Estimates from a network trained on simulations for known or invented materials

[ML-r2SCAN] orthorhombic Sr3Zr2Zn9 (Immm, orthorhombic): imaginary permittivity ε″ at 633 nm = 16
[ML-r2SCAN] Ga8Pt2Al (C2/m): hyperbolic window width = 0.00 eV
[ML-r²SCAN+rVV10 shifted to the HSE06 gap] monoclinic ErAg4Bi3O8 (Cc, monoclinic): RI at 589 nm (along c) = 2.4
[ML-r²SCAN+rVV10 shifted to the HSE06 gap] triclinic C14H26Cl4Hg2N2O4As2S2 (P-1, triclinic): estimated onset energy in excess of the band gap Eg = 0.11 eV
[ML-r²SCAN+rVV10 shifted to the HSE06 gap] RuBr2Cl2 (Cmmm): n(0) = 2.6
[ML-r2SCAN] Pd3Rh7 (Im-3m): phonon free energy Fph(600 K) = -160 meV atom⁻¹
[ML-r²SCAN+rVV10] orthorhombic Cs2CdMnS4 (Fddd, orthorhombic): density of states effective mass for electrons = 4 m₀
[ML-r2SCAN] orthorhombic Sr4Li2Zn15Cu15 (Pmmm, orthorhombic): gravimetric heat capacity at constant volume (298 K) = 0.37 J/(g K)
[ML-r²SCAN+rVV10] Ge3AuP2 (C2/m): tensile modulus = 92 GPa
[ML-r2SCAN] trigonal Ca3Ag2Sn (P-3m1, trigonal): dip position in the reflection spectrum = 475 nm
[ML-r2SCAN] Ba20ZnSn6Rh3 (Cmce): cohesion energy = 3.1 eV atom⁻¹
[ML-r²SCAN+rVV10] film of Mo(110) on ThH2-type Pt2Si(101): metal–substrate distance = 2.1 Å
[ML-HSE06 + SOC] In0.75Ga0.25As0.25P0.75/GaP0.1875As0.8125 heterostructure, (110) orientation, at the in-plane lattice constant of GaAs: estimated band gap Eg of GaAs0.8125P0.1875 = 1.4 eV
[ML-r²SCAN+rVV10] triclinic Mn6Hg2As3H9Br4 (P-1, triclinic), at 300 K: lattice contribution to the thermal diffusivity = 0.5 mm²/s
[ML-r2SCAN] hexagonal Sc2Cu3Zn (P6_3/mmc, hexagonal): shear-wave speed cs = 2.8 km/s
[ML-r2SCAN] monoclinic CsAsF4 (P2_1, monoclinic): stiffness coefficient c13 = 10 GPa
[ML-r²SCAN+rVV10 with HSE06 band edges] Bi3Se4(0001)/GaSe(0001) (P6_3/mmc) (remark: this method failed a lab check): EF − Ev at the interface = 0.8 eV
[ML-r²SCAN+rVV10 with HSE06 band edges] Cu(111)/InGaN2(110) [wurtzite (10-10)] (remark: this method failed a lab check): EF − Ev at the interface = 1.5 eV
[ML-r2SCAN] tetragonal V2Pt3 (I4/mmm, tetragonal): RMS Fermi velocity = 3.7 ×10⁵ m/s
[ML-r²SCAN+rVV10] orthorhombic MgCa5Te6 (Fddd, orthorhombic), at 300 K: median vg of heat-carrying phonons = 2.1 km/s
[ML-r2SCAN] K3NbF8 (C2221): CB1–CB2 separation = 0.0 eV
[ML-r2SCAN] TiPd9Al2 (I41/amd): cohesion energy = 4.7 eV atom⁻¹
[ML-r2SCAN] triclinic Mn2ZnRuRh2F12 (P-1, triclinic): stiffness coefficient c13 = 61 GPa
[ML-r²SCAN+rVV10] film of Re(0001) on Si-terminated W5Si3-type W5Si3(110) (remark: this method failed a lab check): work of adhesion Wad (at most 2γ_metal) = 4.3 J/m^2
[ML-r²SCAN+U] tetragonal CoScSeO6 (P4_2nm, tetragonal): stiffness coefficient c11 = 285 GPa
[ML-r2SCAN] orthorhombic Ba6PtTi5 (Cmmm, orthorhombic): unscreened Drude plasma frequency ħω_p = 1.6 eV
[ML-r2SCAN] orthorhombic Ba4B2SeN4 (Cmce, orthorhombic): Fröhlich coupling constant α for holes = 5
[ML-r2SCAN] Sc4Au (I4/mmm): avg. Im ε_inter for λ from 800 to 2500 nm = 30
[ML-r²SCAN+rVV10] AcCo2Cu5Te8 (P-1): stiffness coefficient c12 = 32 GPa
[ML-r²SCAN shifted to the HSE06 gap] monoclinic Li2C2 (P2_1/m, monoclinic): long-wavelength birefringence = 0.3
[ML-r2SCAN] tetragonal La2GaSn8 (P4/mmm, tetragonal): hyperbolic window width = 0.00 eV
[ML-r²SCAN+U] monoclinic Na3Fe3TiO8 (P2/m, monoclinic): energy separation to the next conduction band of the same spin = 0.1 eV